Estimates only: a machine-learned model predicted what each named method would give, and no value below is a calculation or measurement. Some random noise has been added.

The value we adopt for the ML-predicted HSE06 neutral complex binding energy of a complex of the S_i defect and the Mo interstitial at nearest-neighbour separation in 4H-SiC is about 3.67 eV.
The ML-predicted HSE06 result for the pair binding energy of Y2O3 (Ia-3) containing one Hf atom in an interstitial position and the Au interstitial as nearest neighbours (remark: all defects neutral) is 3.5 eV.
With exchange and correlation described by ML-predicted HSE06, the binding energy (energy released when two neutral defects form a neutral pair) for a defect pair in SrTiO3 with a single Pt atom replacing Sr next to one Te atom in place of a host O atom is 2.0 eV.
Entry for a pair of adjacent defects in SiC (P63mc) comprising Ga on the Si sublattice and Te substituting for C: ML-predicted HSE06 pair stabilization energy (energy saved by combining two neutral defects into a neutral complex) = 3.9 eV.
At the ML-predicted HSE06 level, the pair binding strength (energy by which the neutral pair lies below its separate neutral constituents) for GeO2 (P3121) with the Ru interstitial sitting right next to a single Ge vacancy is about 10.21 eV.
For BAs with the Cd_B substitutional defect sitting right next to vanadium substituting for B, the pair dissociation energy (energy needed to split the neutral pair into isolated neutral defects) at the ML-predicted HSE06 level of theory is 2.35 eV.
